Task: estimate the ML-HSE06 result for the (21-31) surface of terbium trihydroxide (Tb(OH)3) [P63/m, No. 176] (from the bulk band edges) (remark: 4f levels left out).
Answer: ionization energy 6.5 eV

Task: estimate the ML-HSE06 result for the (100) surface of RbSO3F [P21/c, No. 14] (from the bulk band edges).
Answer: ionization energy 8.1 eV

Q: What does ML-HSE06 give for the (010) surface of CsZn4(BO3)3 [P2/c, No. 13] (from the bulk band edges)?
A: The ionization energy is 7.3 eV.

Task: estimate the ML-HSE06 result for the (001) surface of LiBr·2H2O [P21/c, No. 14] (from the bulk band edges).
Answer: ionization energy 7.6 eV

Q: What does ML-HSE06 give for the (130) surface of AcV6Si3WO22 [C2/c] (from the bulk band edges)?
A: The ionization energy is 6.9 eV.

Task: estimate the ML-r2SCAN result for the (101) surface of GdF3 [Pnma] (from the bulk band edges).
Answer: ionization energy 9.4 eV

Q: What does ML-r2SCAN+rVV10 give for the (102) surface of Rb5LaO4 [Pmmn] (from the bulk band edges)?
A: The ionization energy is 2.1 eV.

Task: estimate the ML-HSE06 result for the (111) surface of K2AcP2S7 [C2, No. 5] (from the bulk band edges).
Answer: ionization energy 5.9 eV

Task: estimate the ML-HSE06 result for the (010) surface of Cs2Al2P2O7 [Imm2, No. 44] (from the bulk band edges).
Answer: ionization energy 5.2 eV

Q: What does ML-HSE06 give for the (2-21) surface of CaBi2B4O10 [P-1, No. 2] (from the bulk band edges)?
A: The ionization energy is 7.0 eV.

Task: estimate the ML-HSE06 result for the (101) surface of SnF5 (tin fluoride) [C2/c, No. 15] (from the bulk band edges).
Answer: ionization energy 11.9 eV

Q: What does ML-r2SCAN give for the (213) surface of Cu2InAlS4 (copper indium aluminum sulfide) [I-42m, No. 121] (from the bulk band edges)?
A: The ionization energy is 5.3 eV.

Task: estimate the ML-HSE06 result for the (111) surface of AuVO4 [Cmcm] (from the bulk band edges).
Answer: ionization energy 8.4 eV

Task: estimate the ML-HSE06 result for the (110) surface of Ba3NiNb2O9 [C2/c] (from the bulk band edges).
Answer: ionization energy 5.9 eV

Task: estimate the ML-HSE06 result for the (10-10) surface of CsSrZnBiF10 [P63/mmc, No. 194] (from the bulk band edges).
Answer: ionization energy 10.4 eV

Task: estimate the ML-r2SCAN result for the (101) surface of SrNdAuS3 (strontium neodymium gold sulfide) [Pnma, No. 62] (from the bulk band edges) (remark: 4f levels left out).
Answer: ionization energy 5.8 eV

Task: estimate the ML-HSE06 result for the (001) surface of Ta2NbB3O12 [I41/amd, No. 141] (from the bulk band edges).
Answer: ionization energy 8.6 eV

Q: What does ML-HSE06 give for the (110) surface of Ag2SnI6 (silver tin iodide) [Fm-3m, No. 225] (from the bulk band edges)?
A: The ionization energy is 6.5 eV.

Task: estimate the ML-HSE06 result for the (041) surface of CaZr2Te4O13 [Pbam, No. 55] (from the bulk band edges).
Answer: ionization energy 6.9 eV

Task: estimate the ML-r2SCAN+U result for the (001) surface of Rb2MgZnNi2F12 [P-1, No. 2] (from the bulk band edges).
Answer: ionization energy 7.2 eV

Q: What does ML-r2SCAN+rVV10 give for the (0001) surface of Cs3Nb2I9 (cesium niobium iodide) [P63/mmc, No. 194] (from the bulk band edges)?
A: The ionization energy is 4.5 eV.

Q: What does ML-r2SCAN give for the (110) surface of barium tellurite (BaTeO3) [P41, No. 76] (from the bulk band edges)?
A: The ionization energy is 5.4 eV.

Task: estimate the ML-HSE06 result for the (010) surface of MgHoF5 (magnesium holmium fluoride) [C2221, No. 20] (from the bulk band edges) (remark: 4f levels left out).
Answer: ionization energy 10.8 eV

Task: estimate the ML-HSE06 result for the (0001) surface of Sr3Bi2Te6 (strontium bismuth telluride) [R-3m, No. 166] (from the bulk band edges).
Answer: ionization energy 5.6 eV

Task: estimate the ML-r2SCAN+rVV10 result for the (10-10) surface of NaLiSnF6 (sodium lithium tin fluoride) [P-31c, No. 163] (from the bulk band edges).
Answer: ionization energy 9.7 eV

Task: estimate the ML-HSE06 result for the (31-1) surface of LiGaCr2O8 [C2/m] (from the bulk band edges).
Answer: ionization energy 9.2 eV

Task: estimate the ML-HSE06 result for the (110) surface of Mg2AlSbO6 [P-43m, No. 215] (from the bulk band edges).
Answer: ionization energy 8.4 eV

Q: What does ML-HSE06 give for the (0001) surface of SrFe5OsO11 (strontium iron osmium oxide) [P-3m1, No. 164] (from the bulk band edges)?
A: The ionization energy is 4.3 eV.

Task: estimate the ML-r2SCAN result for the (110) surface of Al2Ge2O7 [C2/m, No. 12] (from the bulk band edges).
Answer: ionization energy 8.4 eV

Q: What does ML-r2SCAN give for the (021) surface of ZnAl2SiN4 [Cm] (from the bulk band edges)?
A: The ionization energy is 6.0 eV.

Q: What does ML-HSE06 give for the (001) surface of yttrium monosilicate (Y2SiO5) [C2/c, No. 15] (from the bulk band edges)?
A: The ionization energy is 6.6 eV.

Q: What does ML-HSE06 give for the (01-12) surface of Pd3As2S6 [R3, No. 146] (from the bulk band edges)?
A: The ionization energy is 6.1 eV.